Surrogate-model predictions

We ran ML-estimated r2SCAN+rVV10 on P6<sub>3</sub>/mmc Pt<sub>2</sub>Si<sub>3</sub>(0001) with a C2/m Ni<sub>3</sub>Sn<sub>4</sub>(001) overlayer and found that its ideal work of separation (W<sub>sep</sub>) is 2.1 J m-2.
When Pnma PtSi(011) on Pbca ZnAs(001) is calculated with ML-estimated r2SCAN+rVV10 (remark: this method failed a lab check: work of separation), the ideal work of separation (W<sub>sep</sub>) is 1.6 J m-2.
We ran ML-estimated r2SCAN+rVV10 on P2<sub>1</sub>2<sub>1</sub>2<sub>1</sub> KAs(010) with a P6<sub>3</sub>/mmc zirconium(0001) overlayer (remark: this method failed a lab check: work of separation) and found that its ideal work of separation (W<sub>sep</sub>) is 1 J m-2.
When P6<sub>3</sub>/mmc nickel arsenide (10-10) with a Fd-3m LuRh<sub>2</sub>(110) overlayer is calculated with ML-estimated r2SCAN+rVV10, the ideal work of separation (W<sub>sep</sub>) is 3.1 J m-2.
We ran ML-estimated r2SCAN+rVV10 on Fm-3m holmium monosulfide (100) with a Pnma ZrPtGe(100) overlayer and found that its ideal work of separation (W<sub>sep</sub>) is 2.3 J m-2.
We ran ML-estimated r2SCAN+rVV10 on R-3m magnesium cyanamide (01-12) with a P4/mbm rubidium tetrafluoroaluminate (100) overlayer and found that its ideal work of separation (W<sub>sep</sub>) is 0.7 J m-2.
We ran ML-estimated r2SCAN+rVV10 on Fddd TiGe2(111) on I4/mmm In(101) and found that its ideal work of separation (W<sub>sep</sub>) is 1.1 J m-2.
We ran ML-estimated r2SCAN+rVV10 on F-43m SiGe(110) with a P-42m AgIn<sub>5</sub>Se<sub>8</sub>(001) overlayer and found that its ideal work of separation (W<sub>sep</sub>) is 0.6 J m-2.
When Pm-3m YPd<sub>3</sub>(110) with a Pm-3m TiRu(100) overlayer is calculated with ML-estimated r2SCAN+rVV10, the ideal work of separation (W<sub>sep</sub>) is 4.2 J m-2.
When P4/mmm thallium tetrafluoroaluminate (001) with a Fm-3m cesium zirconium chloride (100) overlayer is calculated with ML-estimated r2SCAN+rVV10, the ideal work of separation (W<sub>sep</sub>) is 0.2 J m-2.
We ran ML-estimated r2SCAN+rVV10 on Fm-3m argon(110) with an I4/mmm titanium trialuminide (001) overlayer (remark: this method failed a lab check: work of separation) and found that its ideal work of separation (W<sub>sep</sub>) is 0.1 J m-2.
When R-3m strontium orthovanadate (0001) with a P6<sub>3</sub>/mmc lithium niobite (0001) overlayer is calculated with ML-estimated r2SCAN+rVV10, the ideal work of separation (W<sub>sep</sub>) is 2 J m-2.
We ran ML-estimated r2SCAN+rVV10 on P6/mmm vanadium diboride (10-11) with a Pmmn Cu<sub>3</sub>Al(021) overlayer and found that its ideal work of separation (W<sub>sep</sub>) is 2.9 J m-2.
We ran ML-estimated r2SCAN+rVV10 on P63/mmc PdTe(10-10) on P4/mbm V3B2(100) and found that its ideal work of separation (W<sub>sep</sub>) is 2.7 J m-2.
When Ia-3 La2O3(110) on Fm-3m GeTe(110) is calculated with ML-estimated r2SCAN+rVV10, the ideal work of separation (W<sub>sep</sub>) is 0.8 J m-2.
We ran ML-estimated r2SCAN+rVV10 on F-43m beryllium sulfide (100) with a Fm-3m rhodium(111) overlayer (remark: this method failed a lab check: work of separation) and found that its ideal work of separation (W<sub>sep</sub>) is 1.9 J m-2.
We ran ML-estimated r2SCAN+rVV10 on I4/mcm copper dialuminide (110) with an Im-3m chromium(111) overlayer and found that its ideal work of separation (W<sub>sep</sub>) is 3.2 J m-2.
We ran ML-estimated r2SCAN+rVV10 on I4/mmm La2BiO2(103) on C2/m AlNbO4(001) (remark: this method failed a lab check: work of separation) and found that its ideal work of separation (W<sub>sep</sub>) is 0.9 J m-2.
When I4<sub>1</sub>/amd Mg<sub>2</sub>NF(101) with an Im-3m vanadium(110) overlayer is calculated with ML-estimated r2SCAN+rVV10 (remark: this method failed a lab check: work of separation), the ideal work of separation (W<sub>sep</sub>) is 1.7 J m-2.
When P-6m2 tungsten mononitride (0001) with an I4/mmm titanium hydride (101) overlayer is calculated with ML-estimated r2SCAN+rVV10, the ideal work of separation (W<sub>sep</sub>) is 4.2 J m-2.
When the cerium(001)/iridium oxide (101) (rutile structure) interface is calculated with ML-estimated r2SCAN+rVV10 (remark: this method has passed no lab check, and failed one on pairs that react), the separation work is 5.7 J m-2.
When Fm-3m silver chloride (100) with a P4/mmm MnPd(101) overlayer is calculated with ML-estimated r2SCAN+rVV10 (remark: this method failed a lab check: work of separation), the ideal work of separation (W<sub>sep</sub>) is 1.5 J m-2.
We ran ML-estimated r2SCAN+rVV10 on P-1 HZO(001) [baddeleyite (001)] with an I4/mcm pentatantalum trisilicide (211) overlayer (remark: this method failed a lab check: work of separation) and found that its ideal work of separation (W<sub>sep</sub>) is 1.9 J m-2.
We ran ML-estimated r2SCAN+rVV10 on I4/mcm copper dialuminide (211) with a P6<sub>3</sub>/mcm Hf<sub>5</sub>Al<sub>3</sub>N(10-11) overlayer and found that its ideal work of separation (W<sub>sep</sub>) is 3.1 J m-2.
We ran ML-estimated r2SCAN+rVV10 on P6<sub>3</sub>/mmc Pt<sub>2</sub>B(0001) with a Fddd titanium disilicide (111) overlayer and found that its ideal work of separation (W<sub>sep</sub>) is 3.3 J m-2.
We ran ML-estimated r2SCAN+rVV10 on Fm-3m zirconium nitride (100) with a Cmcm titanium disilicide (010) overlayer and found that its ideal work of separation (W<sub>sep</sub>) is 2.4 J m-2.
We ran ML-estimated r2SCAN+rVV10 on the lead(001)/yttrium orthoaluminate (010) (orthorhombic perovskite structure) interface (remark: this method failed a lab check: a work of adhesion's change between two substrates) and found that its separation work is 1.1 J m-2.
We ran ML-estimated r2SCAN+rVV10 on CoAl(110) on HfO2(100) (polar orthorhombic hafnia structure) (remark: this method failed a lab check: a work of adhesion's change between two substrates) and found that its separation work is 1.5 J m-2.
We ran ML-estimated r2SCAN+rVV10 on Cmcm LaRh(010) on Pm-3m Ni3Ge(100) and found that its ideal work of separation (W<sub>sep</sub>) is 3.1 J m-2.
When P6<sub>3</sub>/mmc magnesium(0001) with a Pnma Cr<sub>3</sub>C(011) overlayer is calculated with ML-estimated r2SCAN+rVV10, the ideal work of separation (W<sub>sep</sub>) is 2.8 J m-2.
When Ibam silicon diselenide (010) with a Pm-3m VRh<sub>3</sub>(100) overlayer is calculated with ML-estimated r2SCAN+rVV10 (remark: this method failed a lab check: work of separation), the ideal work of separation (W<sub>sep</sub>) is 2.5 J m-2.
We ran ML-estimated r2SCAN+rVV10 on Pm-3m cobalt aluminide (110) with a Pm-3m lanthanum tristannide (100) overlayer and found that its ideal work of separation (W<sub>sep</sub>) is 2.4 J m-2.